Machine-learning estimates, not calculations

Task: estimate the surrogate r2SCAN+rVV10 result for antifluorite Rh2P(100) covered by tetragonal TiH2(101).
Answer: ideal work of separation (W_sep) 4.3 J/m^2

Q: What does surrogate r2SCAN+rVV10 give for orthorhombic InBr(010) covered by tetragonal CoPt(100) (remark: this method failed a lab check: work of separation)?
A: The ideal work of separation (W_sep) is 1.2 J/m^2.

Task: estimate the surrogate r2SCAN+rVV10 result for chalcopyrite-type CuPN2(110) covered by hexagonal HfB2(0001) (remark: this method failed a lab check: work of separation).
Answer: ideal work of separation (W_sep) 4.5 J/m^2

Task: estimate the surrogate r2SCAN+rVV10 result for cubic LiCl(100) covered by tetragonal Ni2B(110) (remark: this method failed a lab check: work of separation).
Answer: ideal work of separation (W_sep) 0.8 J/m^2

Task: estimate the surrogate r2SCAN+rVV10 result for NaCl-type NdSb(100) covered by cubic YSe(100).
Answer: ideal work of separation (W_sep) 0.7 J/m^2

Q: What does surrogate r2SCAN+rVV10 give for trigonal PtSe2(0001) covered by orthorhombic PdGe(111)?
A: The ideal work of separation (W_sep) is 1 J/m^2.

Task: estimate the surrogate r2SCAN+rVV10 result for orthorhombic NaAlF4(010) covered by cubic GaSb(110).
Answer: ideal work of separation (W_sep) 0.2 J/m^2

Q: What does surrogate r2SCAN+rVV10 give for tetragonal FePt(101) covered by tetragonal Ti2N(111)?
A: The ideal work of separation (W_sep) is 4.2 J/m^2.

Q: What does surrogate r2SCAN+rVV10 give for P63/mcm Zr5Ge3(10-10) on P-3m1 Cs2PtC2(10-10) (remark: this method failed a lab check: work of separation)?
A: The ideal work of separation (W_sep) is 0.7 J/m^2.

Task: estimate the surrogate r2SCAN+rVV10 result for orthorhombic NiSi(011) covered by hexagonal Hf(10-10).
Answer: ideal work of separation (W_sep) 5.2 J/m^2

Q: What does surrogate r2SCAN+rVV10 give for Pm-3m NbO(110) on Cmc21 Rb2S3(100) (remark: this method failed a lab check: work of separation)?
A: The ideal work of separation (W_sep) is 2 J/m^2.

Q: What does surrogate r2SCAN+rVV10 give for face-centered cubic Ag(111) covered by hexagonal YB2(11-20)?
A: The ideal work of separation (W_sep) is 1.9 J/m^2.

Task: estimate the surrogate r2SCAN+rVV10 result for monoclinic ZnWO4(010) covered by α-Cr2O3(10-11).
Answer: ideal work of separation (W_sep) 0.8 J/m^2

Q: What does surrogate r2SCAN+rVV10 give for Zn(0001)/Ta-terminated Ta2N(10−11) (remark: this method has passed no lab check, and failed one on pairs that react)?
A: The separation work is 3.4 J/m^2.

Q: What does surrogate r2SCAN+rVV10 give for β-Zr2N2S(0001) covered by TiSi2(010) [Fddd] (remark: this method failed a lab check: work of separation)?
A: The ideal work of separation (W_sep) is 1.7 J/m^2.

Task: estimate the surrogate r2SCAN+rVV10 result for R-3 Mo3Te4(01-12) on P2/c ScTaO4(110) (remark: this method failed a lab check: work of separation).
Answer: ideal work of separation (W_sep) 0.6 J/m^2

Q: What does surrogate r2SCAN+rVV10 give for Ag(111)/Mo2N(001) (remark: this method has passed no lab check, and failed one on pairs that react)?
A: The separation work is 2.3 J/m^2.

Q: What does surrogate r2SCAN+rVV10 give for tetragonal ThOTe(001) covered by cubic Ge(100)?
A: The ideal work of separation (W_sep) is 0.9 J/m^2.

Task: estimate the surrogate r2SCAN+rVV10 result for P-3m1 PtTe2(0001) on I4/mcm W2B(211).
Answer: ideal work of separation (W_sep) 1.9 J/m^2

Q: What does surrogate r2SCAN+rVV10 give for P-3m1 TiSe2(0001) on Pnma MoGe2(001)?
A: The ideal work of separation (W_sep) is 1.4 J/m^2.

Q: What does surrogate r2SCAN+rVV10 give for hexagonal HfB2(0001) covered by Mn5Si3-type Y5Si3(0001)?
A: The ideal work of separation (W_sep) is 3.7 J/m^2.

Task: estimate the surrogate r2SCAN+rVV10 result for tetragonal CoGa3(001) covered by rhombohedral Ti8C5(01-12).
Answer: ideal work of separation (W_sep) 3.1 J/m^2

Task: estimate the surrogate r2SCAN+rVV10 result for Pm-3m ScPt3(100) on P-421c Pd4S(001).
Answer: ideal work of separation (W_sep) 3.8 J/m^2

Q: What does surrogate r2SCAN+rVV10 give for cubic AlAs(110) covered by cubic BeS(110)?
A: The ideal work of separation (W_sep) is 0.3 J/m^2.